# Values estimated by a neural network for known or invented materials

Ga₂SrGeSiO₈ (P2₁/c, #14) by ML-r2SCAN meta-GGA → high-frequency dielectric constant 2.80
In0.125Ga0.875As/In0.8125Al0.1875P on GaAs(001) by ML-HSE06+SOC (remark: this method failed a lab check) → valence band discontinuity ΔE_v (positive if higher in In₀.₁₂₅Ga₀.₈₇₅As) 0.51 eV
Ag₂PdO₆ (C2/m, #12) by ML-r2SCAN meta-GGA → estimated E_g 0.24 eV
largely disordered WZr on amorphous Al₂O₃, interfacial oxygen 4.5 nm⁻² by ML-r2SCAN meta-GGA (remark: a learned potential made the glass; this method failed a lab check) → Φ_m,eff 3.73 eV
CaLaMnTiO6 (P1) by ML-r2SCAN+U and HSE06 → static ε_r 34.7
Sn₂AgBa (Cmcm, #63) by ML-r2SCAN meta-GGA → plasma energy 3.89 eV
NbLiTe₂ (R3̄m, #166) by ML-r2SCAN meta-GGA → estimated E_g 0.00 eV
SnZr₂O₆ (P4₂/mnm, #136), Nb_Zr center by an ML model of the study of a defect (r2SCAN, against HSE06's band edges, with one trapped carrier's self-interaction removed) (remark: further charges may be stable) → ΔH_f of the defect at E_F = E_VBM + E_g/2 in its most favorable growth limit -0.19 eV
ScYLiNaCs₄F₁₂ (Fm3̄m, #225) by ML-r2SCAN, quasi-harmonic to first order → average linear CTE at room temperature (r2SCAN) 29.7 ppm/K
Hf₂ZnO₅ (Cc, #9) by ML-r2SCAN meta-GGA → shear modulus 68 GPa
Tl(101̄0) contact to 1L-BiOBr by ML-r2SCAN+rVV10 → W_ad (unrelaxed) 0.31 J m⁻²
non-crystalline aluminum indium zinc oxide (In/(Al+In+Zn) = 0.19, Zn/(Al+In+Zn) = 0.18) by ML-r2SCAN+rVV10 (remark: a learned potential made the glass) → mass density (ρ) 4.30 g cm⁻³
YTa2CN3 (P63mc) by ML-HSE06 hybrid DFT → estimated E_g 0.48 eV
Mg2O(O2) (P2/c) by ML-r2SCAN+rVV10 → E_form -2.32 eV atom⁻¹
SnCuP (C2/m, #12) by ML-r2SCAN+rVV10 → E_form -0.02 eV atom⁻¹
PdZn₃Nb₃Zr₂ (P3̄m1, #164) by ML-r2SCAN meta-GGA → plasma energy 3.41 eV
amorphous SiO2/HfO2 with an oxide layer of 75% Tb and 25% Po by ML-r2SCAN meta-GGA (remark: a learned potential made the glass; this method failed a lab check; the HfO2 is largely crystalline) → threshold voltage shift ΔV_th -0.698 V
BaY4Si5O17 (P-3) by ML-r2SCAN meta-GGA → estimated E_g 5.53 eV
TaCo6Ir (P4/mmm), (111) surface by ML-r2SCAN meta-GGA → work function φ 4.52 eV
GaBeSiP₃ (P2₁, #4), O_P center by ML-r2SCAN with HSE06 band edges (remark: further charges may be stable) → (0/−) CTL above the VBM 1.34 eV
Pt₂Si(100) on a CuBSe₂(101) substrate by ML-r2SCAN+rVV10 (remark: this method failed a lab check) → W_sep 1.50 J m⁻²
NiSe₂ (Pnnm, #58), (100) slab, from the bulk band edges by ML-r2SCAN meta-GGA → E_vac − E_VBM 5.23 eV
SiGe₃–amorphous Sm₀.₉Al₀.₁O₁.₅ interface by ML-r2SCAN with hybrid band edges (remark: a learned potential made the glass; this method failed a lab check; 4f levels left out) → conduction-band offset ΔE_c (Sm₀.₉Al₀.₁O₁.₅ relative to SiGe₃) 2.25 eV
CrSc₄Ba₂K₅Se₁₂ (P4̄m2, #115), F_Se center by ML-HSE06 hybrid DFT (remark: further charges may be stable) → (+/0) CTL above the VBM 1.66 eV